Machine-learned estimates follow: all values approximate what the named method would give, and none is a calculation or measurement. Some random noise has been added.

Note on the vacancy–Na complex (V$_{Si}$–Na$_{i}$) in zinc-blende Si$_{0.5}$Ge$_{0.5}$ (atomically ordered alloy): binding energy E$_b$ (neutral defects, > 0 is attractive) with ML-predicted HSE is 2.0 eV.
Within the ML-predicted HSE approximation, the interstitial binding energy (relative to the existing neutral cluster and a distant neutral interstitial, positive if bound) for an extra nickel atom between lattice sites held at the vacancy-dopant cluster C4V in diamond cubic Si (Fd-3m) takes the value 1.6 eV.
Within the ML-predicted HSE approximation, the sequential binding energy (energy with which the preformed neutral cluster holds one further neutral interstitial) for a vacancy with three S on neighbouring lattice sites in Si-I after capturing one oxygen atom in an interstitial position takes the value 1.1 eV.
The entry for a substitutional arsenic dopant complexed with an interstitial niobium atom in silicon (Si) records the ML-predicted HSE E_bind for neutral defects (isolated defects minus complex) as 0.3 eV.
The ML-predicted HSE number for the E_b (neutral defects, positive = bound) of the nickel-iron pair (Ni_{i}–Fe_{Si}) in diamond cubic Si is 1.6 eV.
Within the ML-predicted HSE approximation, the E$_{bind}$ for neutral defects (> 0 is attractive) for Ta on Ge's site next to interstitial Na in diamond-cubic Ge (Fd-3m) takes the value 0.80 eV.
For a Hf dopant on a Ge site complexed with C at an interstitial site in zincblende Si0.5Ge0.5 (modeled as an ordered alloy), the ML-predicted HSE binding energy (positive if they attract) (between neutral defects) is about 2.7 eV.
Q: What is the ML-predicted HSE association energy for neutral pair from neutral constituents (> 0 is attractive) for the Fe_Si–Niᵢ complex in Si? A: 1.8 eV.
Modelling the vanadium interstitial bound to a vacancy with three Be on neighbouring lattice sites in α-Ge with ML-predicted HSE, one finds that the interstitial trapping energy (energy before capture minus energy after, neutral charge states throughout) is about 2.3 eV.
Within the ML-predicted HSE approximation, the binding energy (positive if they attract) (between neutral defects) for Mg on Si's site next to Ni on Si's site in diamond cubic Si (Fd-3m) takes the value 1.1 eV.
Question: For a P–Hf defect pair ($\mathrm{P_{Ge}}$–$\mathrm{Hf_{i}}$) in diamond-cubic Ge (Fd$\bar{3}$m), what is the binding energy E$_{b}$ (neutral pair from neutral constituents, positive means attraction) in ML-predicted HSE? Answer: 0.8 eV.
With exchange and correlation described by ML-predicted HSE, the interstitial-to-cluster binding energy for carbon at an interstitial site bound to the Ga4V cluster in α-germanium (remark: all defects neutral) is 5.3 eV.
The short answer is that the ML-predicted HSE binding energy (positive if they attract) (between neutral defects) for a P–Zn defect pair (P(Ge)–Zn(Ge)) in zinc-blende Si₀.₅Ge₀.₅ (an ordered alloy) is 1.5 eV.
The interstitial trapping energy (energy before capture minus energy after, neutral charge states throughout) for the complex formed when copper at an interstitial site joins the vacancy-dopant cluster P4V in Ge, according to ML-predicted HSE, is 3.40 eV.
In the ML-predicted HSE description of the dopant-decorated vacancy P4V in diamond-cubic Ge (Fd-3m) with interstitial aluminum attached (remark: all defects neutral), the interstitial trapping energy is 3.9 eV.
For a system consisting of the Co(Ge)–Ru(i) complex in Ge, the ML-predicted HSE E_bind (energy released on pairing) for neutral pair from neutral constituents is about 1.4 eV.
In the ML-predicted HSE description of the Alᵢ-Liᵢ complex in diamond-cubic germanium (#227), the binding energy (positive if they attract) (between neutral defects) is about 0.9 eV.
The ML-predicted HSE value of the binding energy (energy cost of separating the pair) for neutral pair from neutral constituents for the Nb–Nb complex (Nb_{Ge}–Nb_{Si}) in zinc-blende Si0.5Ge0.5 (No. 216, an ordered alloy) is 0.95 eV.
